A fitted model's guesses for known or invented materials.

When cubic N8Sc7Ta(110) surface [Fm-3m] is calculated with ML-r²SCAN, the Ead of Cl using r²SCAN is -2.8 eV.

When monoclinic Ni2Ru(11-1) surface [C2/m] is calculated with ML-RPBE, the E_ads of CO (RPBE) is -1.7 eV.

When monoclinic Fe2O10Sn3V2(100) surface [C2/m] is calculated with an ML model of the study of adsorption in HSE06 (starting from r2SCAN's structures), the HSE06 ΔE_ads(H) is -0.1 eV.

When rhombohedral CuMo16N8Pt4Se8(0001) surface [R3m] is calculated with ML-RPBE, the H adsorption energy (RPBE) is -0.2 eV.

When orthorhombic Cu25Fe9Mn6(111) surface [Pmmm] is calculated with ML-RPBE, the S adsorption energy (RPBE) is -1.8 eV.

We ran an ML model of the study of adsorption in HSE06+D4 (starting from r2SCAN's structures) on hexagonal Ir3P2U(11-21) surface [P6/mmm] and found that its S* adsorption energy ΔE_ads (hybrid DFT, HSE06+D4) is -2.2 eV.

We ran an ML model of the study of adsorption in HSE06 (starting from r2SCAN+rVV10's structures) on monoclinic CuMoO5Zn(011) surface [C2/m] and found that its HSE06 ΔE_ads(O) is 4.0 eV.

When tetragonal Ru5Si2Zr(001) surface [I4/mcm] is calculated with an ML model of the study of adsorption in HSE06+D4 (starting from r2SCAN's structures), the adsorption energy E_ads of CO calculated using HSE06 with the D4 dispersion correction is -2.5 eV.

When hexagonal C2ScY(11-20) surface [P6_3mc] is calculated with ML-RPBE, the Cl adsorption energy (RPBE) is -2.9 eV.

When tetragonal ordered Zr0.5Hf1.5As(001) surface [I4mm] is calculated with ML-RPBE, the O adsorption energy (RPBE) is -1.6 eV.

When the (100) surface of La6CoPd2 [P21/c] is calculated with ML-r²SCAN, the Ead of H using r²SCAN is -0.9 eV.

We ran ML-r²SCAN on tetragonal InIrNiSc2W5(101) surface [P4/mbm] and found that its E_ads of OOH (r2SCAN) is 1.7 eV.